InSe(0001) [P6_3/mmc] on a tetragonal CdAs2(110) substrate was studied in ML-r2SCAN+rVV10 (remark: this method failed a lab check), where its W_sep equals 0.30 J/m2.
Within ML-r2SCAN+rVV10, Fm-3m LiCl(100) on P-3m1 La2O3(0001) (remark: this method failed a lab check) is found to have a W_sep of 0.61 J/m2.